Surrogate-model predictions for possibly hypothetical materials (not first-principles results)

Calculations on an AlCaSr₂PO₃(001) slab [P1, no. 1] with ML-r2SCAN+rVV10 yield an E_vac − E_VBM of 2.75 eV.
With ML-r2SCAN+rVV10, we obtain for Cu₆AgCsS₄ [P3̄m1, no. 164] a predicted VBM–CBM gap of 1.34 eV.
Calculations on a CoFeZr₆Y₆Sb₄(411) slab [I4/mmm, no. 139] with ML-DFT (r2SCAN) yield a work function Φ of 3.34 eV.
Calculations on a Pd₃Pb/ZnO (0001̄) Schottky contact with ML-r2SCAN with HSE06 band edges (remark: this method failed a lab check) yield an n-type barrier height of 0.67 eV.
With ML-r2SCAN+rVV10 with HSE06 band edges, we obtain for Im-3m Na(110) on P4/nmm LaCuOSe(100) (remark: this method failed a lab check) an n-type barrier height of 0.92 eV.
Calculations on Na₁₂Ca₃SeH₄P₈O₃₂ [P1̄, no. 2] with ML-r2SCAN+U yield a rigidity modulus of 32.3 GPa.
Calculations on NiSi (111) covered by Ni (111) with ML-r2SCAN+rVV10 (remark: this method failed a lab check) yield a work of separation W_sep of 3.93 J/m².
With ML-r2SCAN+rVV10, we obtain for the R3̄ CaPdF₆ (011̄2)/P6₃/mmc BaNiO₃ (101̄0) interface (remark: this method failed a lab check) a work of separation W_sep of 0.67 J/m².
Calculations on a film of a-Nb₀.₈Si₀.₂N₁.₆ on WS₂ monolayer with ML-r2SCAN with hybrid band edges (remark: a learned potential made the glass; this method failed a lab check) yield a ΔE_c (Nb₀.₈Si₀.₂N₁.₆ relative to WS₂) of -0.04 eV.
With ML-r2SCANh, we obtain for LaSbO4 [Cmmm] (remark: without LO-TO splitting) a highest phonon wavenumber at q = 0 (without LO–TO splitting) of 739 1/cm.
Calculations on a-Si₁₄.₃Nb₁₁.₄La₆.₈O₆₇.₄ with ML-r2SCAN with HSE06's shift (remark: a learned potential made the glass; this method failed a lab check) yield a predicted E_g (Tauc) of 4.65 eV.
With ML-RPBE, we obtain for a PtIr₆Nb₂Zr₂Mg₄(112̄) slab [Cm, no. 8] a DFT-RPBE adsorption energy E_ads of H of -0.77 eV.
Calculations on Ta₂C (0001) covered by Cu₃Au (111) with ML-r2SCAN+rVV10 (remark: this method failed a lab check) yield a work of separation W_sep of 4.22 J/m².
With ML-r2SCAN+rVV10, we obtain for a neutral Ge-site vacancy in HgCu₂Ge₆Te₃S₄ [P1, no. 1] (Ge-rich) a formation energy E_f of 0.52 eV.
With ML-r2SCAN with HSE06 band edges, we obtain for F vacancy in BaCa2F6 [I4/mmm] (remark: further charges may be stable) a (-1/0) thermodynamic transition level above the valence band edge of 8.42 eV.
With ML-r2SCAN+rVV10 with HSE06 band edges, we obtain for Fd3̄m ZrMo₂ (110) on top of F4̄3m BN (110) (remark: this method failed a lab check) an n-type barrier height of 3.04 eV.
Calculations on Ba₂Bi₃P₇Au₂ [C2/m, no. 12] with ML-r2SCAN+rVV10 yield a predicted VBM–CBM gap of 0.00 eV.
Calculations on a-SbTe (atomic ratio Sb:Te = 28:72) with an ML model of a learned potential yield a mass density (ρ) of 6.09 g/cm³.
With an ML model of the study of a defect (r2SCAN+rVV10, against HSE06's band edges), we obtain for an interstitial Na atom in TiHfAg₄Se₆ [P3, no. 143] (remark: further charges may be stable) a ΔH_f of the defect at E_F = E_VBM + E_g/2 in its most favorable growth limit of 0.96 eV.
With ML-r2SCAN with HSE06 band edges, we obtain for a Si-site vacancy in silicon nitride (Si₃N₄) [P31c, no. 159] (in the growth that favours it most) (remark: further charges may be stable) a formation energy ΔE_f with the Fermi level at the center of the bandgap of 6.93 eV.
With ML-r2SCAN+rVV10, we obtain for the Fm3̄m MgO (100)/R3̄m RbSmO₂ (0001) interface (remark: this method failed a lab check) a work of separation W_sep of 0.13 J/m².
With ML-r2SCAN+rVV10, we obtain for C22H30N12O8Na [P-1] a predicted VBM–CBM gap of 2.04 eV.
With ML-r2SCAN+rVV10 with HSE06 band edges, we obtain for GaN (112̄0) covered by Au (001) an n-type barrier height of 1.46 eV.
Calculations on Ba on Rb's site in Rb2Np4O11 [C2/m] with ML-r2SCAN with HSE06 band edges (remark: further charges may be stable) yield a (0/+1) thermodynamic transition level above the valence band edge of 2.26 eV.
Calculations on LaBa₃S₄ [Cmmm, no. 65] with ML-hybrid DFT (HSE06) yield a predicted VBM–CBM gap of 0.00 eV.
Calculations on Zn₀.₄₃₇₅Hg₀.₅₆₂₅Se/InP₀.₁₈₇₅As₀.₈₁₂₅ (substrate: InP(001)) with ML-HSE06 + SOC (remark: this method failed a lab check) yield a ΔE_v (Hg₀.₅₆₂₅Zn₀.₄₃₇₅Se relative to InAs₀.₈₁₂₅P₀.₁₈₇₅) of -0.41 eV.
Calculations on Al on Zn's site in Cu2ZnGeSe2S2 [Pmn21] with ML-hybrid DFT (HSE06) (remark: further charges may be stable) yield a (0/+1) thermodynamic transition level above the valence band edge of 1.43 eV.
Calculations on Ca₂CdS₃ [Imm2, no. 44] (temperature: 300) with ML-DFT (r2SCAN) yield a r2SCAN-BTE orientationally averaged lattice thermal conductivity at 300 K in the isotopically pure limit of 6.0 W/m-K.
With ML-r2SCAN+rVV10, we obtain for HfS₂ monolayer supported on RuAl (110) an energy per unit area to separate the interface into unrelaxed slabs of 1.61 J/m².
With ML-r2SCAN with hybrid band edges, we obtain for a film of a-Zr₀.₈Nb₀.₂O₂.₁ on 4H-SiC (remark: a learned potential made the glass; this method failed a lab check) a ΔE_c (Zr₀.₈Nb₀.₂O₂.₁ relative to 4H-SiC) of -0.01 eV.
With ML-r2SCAN+rVV10 with HSE06 band edges, we obtain for ZrSe₂ monolayer supported on Ta (110) (remark: this method failed a lab check) an n-type barrier height of 0.41 eV.
Calculations on Ti vacancy in Sr2BaTi3O9 [Pm] (in the growth that favours it most) with ML-r2SCAN with HSE06 band edges (remark: further charges may be stable) yield a formation energy ΔE_f with the Fermi level at the center of the bandgap of 2.36 eV.